According to ML-r2SCAN, In5Ge5Si5NP4 in Pmn21 has an electronic permittivity of 12.

At the ML-HSE06+D3 level, Ca5GePbS8 in R-3m shows an electronic permittivity of 6.2.

At the ML-HSE06 level, K6HgSe4 in P6_3mc shows an electronic permittivity of 3.8.

According to ML-HSE06, SrAg2SnSe2Te2 in C2 has an electronic permittivity of 7.9.

At the ML-r2SCAN and r2SCAN+rVV10 level, K3GaP2 in Ibam shows an electronic permittivity of 5.6.

At the ML-r2SCAN and HSE06 level, triclinic NaCuF3 shows an electronic permittivity of 2.2.

At the ML-r2SCAN0 level, Sr2ZrO4 in I4/mmm shows an electronic permittivity of 3.5.

According to ML-r2SCAN+rVV10 and HSE06, Ag2ScAlSe4 in Pmn2_1 has an electronic permittivity of 5.9.

According to ML-HSE06, SrGa2B2O7 in Cmcm has an electronic permittivity of 2.8.

At the ML-r2SCAN+rVV10 and PBEsol level, LaV6Ga2Bi3S18 in P-1 shows an electronic permittivity of 13.

According to ML-r2SCAN+U and HSE06, CaGa2O4 in P2_1/m has an electronic permittivity of 3.4.

At the ML-HSE06 level, C4H10Cl2GaB2 in C2/c shows an electronic permittivity of 2.6.

At the ML-r2SCAN level, Hg5(AsS4)3F in P6_3/m shows an electronic permittivity of 6.1.

According to ML-r2SCAN, C22H30NiS4 in P-1 has an electronic permittivity by r2SCAN of 3.4.

At the ML-r2SCAN and r2SCAN+rVV10 level, RbPrCdSe3 in P2_1/c shows an electronic permittivity of 5.3.

At the ML-r2SCAN level, ZnTi4(AsO4)6 in R-3 shows an electronic permittivity by r2SCAN of 3.8.